Approximate values from a learned model for known or invented materials (not simulated directly):

1. GaMnAg6 in P4/mmm: ML-GGA-PBEsol electron-phonon resistivity at 300 K 7.7 μΩ-cm